Estimated by a model fitted to DFT

Formula & Symmetry & System & Functional & Remark & Result \\
\hline
Cu2O & Pn-3m & As occupying one Cu site next to a single P atom replacing Cu & estimated HSE06 & shallow levels aren't counted & +1/0 level, VBM-referenced 1.12 eV \\
alpha-quartz SiO2 & P3221 & nearest-neighbour pair of the C_Si substitutional defect and Te at a site normally held by O & ML-HSE06 & shallow levels aren't counted & thermodynamic +1/0 level above the valence band 2.16 eV \\
zinc-blende InP & - & W_In-N_i pair & ML-predicted HSE06 & shallow levels aren't counted & energy of the +1/0 transition above the valence band top 0.98 eV \\
orthorhombic Si2N2O & - & C_N-Ge_Si pair & ML-HSE06 & shallow levels aren't counted & ε(0/-1) above the valence band maximum 2.53 eV \\
cubic diamond (C) & - & interstitial vanadium atom adjacent to a substitutional Ru atom & ML-estimated HSE06 & shallow levels aren't counted & (+1/+2) defect level above the top of the valence band 1.6 eV \\
4H-SiC & - & complex of K on the C site and an extra, interstitial H atom & estimated HSE06 & shallow levels aren't counted & transition level above valence band (+3/+2) 0.12 eV \\
bixbyite Y2O3 & - & 1NN complex of a vacant Y site with the Zn_Y substitutional defect & estimated HSE06 & shallow levels aren't counted & (-2/-3) level measured from the valence band maximum 2.22 eV \\
corundum (Al2O3) & - & complex of a La_Al substitution and a sodium atom at an interstitial site & ML-estimated HSE06 & shallow levels aren't counted & transition level above valence band (+1/-1) 7.43 eV \\
zinc-blende SiGe & - & Re occupying one Si site directly beside one Sc atom in place of a host Ge atom, an ordered alloy & ML-estimated HSE06 & shallow levels aren't counted & +1/0 ionization level above the VBM 0.49 eV \\
hexagonal La2O3 & P-3m1 & As on O's site next to interstitial vanadium (V, which isn't a vacancy) & ML-predicted HSE & shallow levels aren't counted & (6+/4+) level relative to the valence band maximum 1.56 eV \\
hexagonal BN & - & nearest-neighbour configuration of Lu on the B sublattice and a single B atom replacing N & ML-predicted HSE06 & shallow levels aren't counted & thermodynamic charge transition level (+2/+1) from the valence band 0.99 eV \\
bixbyite In2O3 & - & Be on In's site next to interstitial Li & ML-HSE06 & shallow levels aren't counted & E(+1/0) − E_VBM 0.73 eV \\